# Estimates from a network trained on simulations for possibly hypothetical materials (not first-principles results)

Crystal  Space group  Theory  Estimated bandgap energy [eV]
La6In3Ga3Pd8Pb8  I4/mmm  ML-DFT-HSE06  0.00
Ca$_{5}$Sn$_{2}$Ge$_{3}$Se$_{10}$  C2/m  ML-DFT-HSE06  1.35
CaZn2GaGe  Imm2  ML-DFT-HSE06  0.00
BHF$_{2}$  Cmcm  ML-HSE06+D3  9.38